These calculated values have been blurred a little, so none is exact

{"compound": "α-quartz SiO2", "system": "complex of carbon at an oxygen site and a phosphorus atom occupying a silicon site", "method": "approximate HSE06", "remark": "the host may rearrange around C_O–P_Si(+3); C_O–P_Si(+3) may not be converged", "thermodynamic +3/+1 level above the valence band [eV]": 1.07}
{"compound": "4H-SiC", "system": "As on Si's site next to interstitial N", "method": "approximate HSE06", "+2/+1 charge-state transition energy above the VBM [eV]": 0.47}
{"compound": "hafnon, HfSiO4", "system": "single Ti atom replacing Hf next to La substituting for Hf", "method": "approximate HSE06", "binding energy of the complex formed via La_Hf(-1) + Ti_Hf(-1) → La_Hf–Ti_Hf(-2) [eV]": -0.1}
{"compound": "2H-MoS2", "space_group": "P63/mmc", "system": "first-neighbour pair formed by substitutional N on the S site and a single O atom replacing S", "method": "approximate HSE06", "remark": "N_S–O_S(0) has its parts in two layers", "energy of the 0/-1 transition above the valence band top [eV]": -0.02}
{"compound": "diamond", "system": "nearest-neighbour configuration of the C vacancy and Be at a site normally held by C", "method": "approximate HSE06", "remark": "Be_C–v_C(-3) may not be converged", "binding energy evaluated at the conduction band's bottom [eV]": 0.58}
{"compound": "monoclinic HfO2", "space_group": "P21/c", "system": "La on Hf's site next to S on O's site", "method": "approximate HSE06", "remark": "the host may rearrange around La_Hf–S_O(+3); a level of La_Hf–S_O may be missing", "location of ε(+3/+1) above the valence band edge [eV]": 1.73}
{"compound": "cubic BAs", "system": "Be on the B sublattice with Be on the B sublattice as its nearest neighbour", "method": "approximate HSE06", "binding energy (attraction positive) for Be_B(-1) + Be_B(-1) → Be_B–Be_B(-2) [eV]": 0.22}
{"compound": "monoclinic ZrO2", "system": "one N atom in place of a host O atom and Hf on the Zr sublattice on neighbouring sites", "method": "approximate HSE06", "remark": "Hf_Zr–N_O(+5) may not be converged", "energy gain upon Hf_Zr(0) + N_O(+5) → Hf_Zr–N_O(+5) [eV]": 0.34}